{"compound": "InRu2S4F", "space_group": "C2/m", "method": "ML-r2SCAN+rVV10", "electron band mass [m_e]": 1.06}
{"compound": "OsMo on amorphous HfO2", "method": "ML-DFT (r2SCAN)", "remark": "a learned potential made the glass; this method failed a lab check", "effective gate work function φm,eff [eV]": 4.03}
{"compound": "Ga2Se3 (010) covered by CaHCl (001)", "method": "ML-r2SCAN+rVV10 with HSE06 band edges", "ΔEv (CaHCl relative to Ga2Se3) [eV]": -1.67}
{"compound": "C2/c CaAl4O7(100) on Fm-3m CaS(100), fit 2", "method": "ML-r2SCAN+rVV10 with HSE06 band edges", "ΔEv (CaAl4O7 relative to CaS) [eV]": -2.06}
{"compound": "NbSbO2F6", "space_group": "P-1", "method": "ML-r2SCAN+rVV10", "effective mass of a hole (m*h) [m_e]": 15.6}
{"compound": "PdNi–a-Al2O3 interface", "method": "ML-DFT (r2SCAN)", "remark": "a learned potential made the glass; this method failed a lab check", "effective gate work function φm,eff [eV]": 4.78}
{"compound": "PdPr2O4", "space_group": "I4/mmm", "method": "ML-hybrid DFT (HSE06)", "remark": "4f levels left out", "predicted E_gap [eV]": 0.40}
{"compound": "melt-quenched amorphous Ga32Se25Te43", "method": "ML-r2SCAN+rVV10", "remark": "a learned potential made the glass", "ΔEf [eV atom⁻¹]": -0.31}
{"compound": "ReZnN2", "space_group": "P-6m2", "method": "ML-DFT (r2SCAN)", "predicted E_gap [eV]": 0.00}
{"compound": "Mo4ZrNa4O16", "space_group": "I4_1/a", "method": "ML-DFT (r2SCAN)", "effective mass of a hole (m*h) [m_e]": 11.1}
{"compound": "Hg0.625Zn0.375Te/Hg0.0625Mg0.9375Te on CdTe(001)", "method": "ML-HSE06+SOC", "remark": "this method failed a lab check", "ΔEv (Hg0.625Zn0.375Te relative to Hg0.0625Mg0.9375Te) [eV]": 0.94}
{"compound": "NbPd3 on top of GaSb (001)", "method": "ML-r2SCAN with HSE06 band edges", "remark": "this method failed a lab check", "electron barrier height [eV]": 0.41}
{"compound": "β-(InxGa1−x)2O3 (x = 0.125)–β-Al0.25In0.5Ga1.25O3 heterointerface, coherently strained to (010)-oriented β-Al0.5Ga1.5O3", "method": "an ML model of a dielectric-dependent hybrid+SOC", "remark": "this method failed a lab check", "ΔEc (β-Al0.25In0.5Ga1.25O3 relative to β-In0.25Ga1.75O3) [eV]": -0.09}
{"compound": "beryllium orthosilicate (Be2SiO4)", "space_group": "P2_1/m", "system": "(10-1) surface, from the bulk band edges", "method": "ML-DFT (r2SCAN)", "ionization potential (IP) [eV]": 7.85}
{"compound": "CoSi2 (110)/single-layer WSSe (S side down) junction", "method": "ML-r2SCAN+rVV10 with HSE06 band edges", "remark": "this method failed a lab check", "electron barrier height [eV]": 0.58}
{"compound": "Re(0001) on PbF2(110) (fluorite structure)", "method": "ML-r2SCAN+rVV10 with HSE06 band edges", "electron barrier height [eV]": 2.29}